# Output of a DFT surrogate for real and hypothetical materials (not simulated directly)

Nb$_{9}$NaC$_{6}$S$_{6}$ in C2 by ML-r2SCAN, quasi-harmonic to first order → mean linear thermal expansion at 300 K by r2SCAN 9.6 10⁻⁶/K
Cr$_{6}$Co$_{16}$Si$_{7}$ (chromium cobalt silicide) in Fm$\bar{3}$m by ML-r2SCAN → mean linear thermal expansion at 300 K 10.0 ppm/K